Estimated by a model fitted to DFT

Task: estimate the surrogate HSE result for N on Si's site next to interstitial Cr in diamond cubic Si in Fd-3m (remark: shallow levels aren't counted).
Answer: donor level (+1/0) above E_v 0.23 eV

Q: What does estimated HSE give for Si on Al's site next to Sr on Al's site in alpha-Al2O3 in R-3c (remark: shallow levels aren't counted)?
A: The transition level (0/-2) above E_v is 7.34 eV.

Q: What does surrogate HSE give for Cl on Si's site next to interstitial Na in 4H-SiC in P63mc (remark: shallow levels aren't counted)?
A: The acceptor ionization energy (0/-1) is 2.5 eV.

Q: What does ML-predicted HSE give for the La_Hf–Vac_Zr pair in HZO in #7 (ordered alloy structure) (remark: shallow levels aren't counted)?
A: The acceptor ionization energy (0/-1) is 1.07 eV.

Task: estimate the estimated HSE result for Ca on Zr's site next to a vacancy of Zr in monoclinic ZrO2 in P21/c (remark: shallow levels aren't counted).
Answer: transition level (-2/-4) above E_v 2.21 eV

Q: What does ML-estimated HSE give for the Mg_Sn–Y_Sn pair in rutile tin dioxide in #136 (remark: shallow levels aren't counted)?
A: The acceptor ionization energy (0/-1) is 1.18 eV.

Task: estimate the estimated HSE result for the Si_Sr–Vac_Sr pair in antiferrodistortive STO (remark: shallow levels aren't counted).
Answer: transition level (0/-2) above E_v 3.13 eV

Task: estimate the ML-predicted HSE result for the Ca_Si–Mg_Si pair in α-quartz silica (remark: shallow levels aren't counted).
Answer: acceptor ionization energy (0/-1) 2.96 eV